Machine-learning estimates for materials that may not exist (not simulated directly):

ML-HSE06 run on Mg2ICl3 (#164), Cl vacancy (remark: further charges may be stable) finished: (0/−) acceptor level above the valence band = 4.19 eV